Estimates, from a fitted model

ML-estimated highest zone-center phonon frequency [THz]
Sm$_2$Zr$_3$N$_6$: 20.9
Si0.54O0.46: 25.4
Mg(BiTe$_2$)$_2$: 5.35
AlVWO$_7$: 32.0
Cu$_3$MnO$_2$Hg$_2$: 13.6
Lu$_{0.4}$Tm$_{0.6}$VO$_4$: 27.2
CaH$_4$Sn$_2$(ClO$_2$)$_2$: 68.7
Nb2HgS5: 13.2
HoP0.92Ta0.08O4: 32.0
Sm$_2$MnFeO$_6$: 19.2
Fe2W4O7 (Imma): 19.2
ordered Li$_{1.5}$Na$_{0.5}$CrO$_4$ (P-3m1): 28.7
TaGe: 8.65
Bi0.78Sb0.22: 3.36
GdHoMn$_2$O$_{10}$: 28.4
BiSc$_3$(BO$_3$)$_4$: 38.6